Approximate values from a learned model for materials that may not exist (not simulated directly):

According to ML-r2SCAN with HSE06 band edges, S on La's site in La3NS3 [Pnma] (in the growth that favours it most) (remark: further charges may be stable) has a formation energy with Fermi level in mid gap of 3.32 eV.
According to ML-DFT (r2SCAN), crystalline MoTi on a-SiO2 (remark: a learned potential made the glass) has a unrelaxed work of separation of 2.87 J/m².
At the ML-r2SCAN+rVV10 with HSE06 band edges level, monolayer GaS on Co(0001) (remark: this method failed a lab check) shows an electron barrier of 0.64 eV.
At the ML model of the study of a defect (r2SCAN, against HSE06's band edges) level, a hydrogen interstitial defect (H_{i}) in rocksaline MgMoN2 (remark: further charges may be stable) shows a defect's formation energy in mid-gap, under the growth that favours it of 3.30 eV.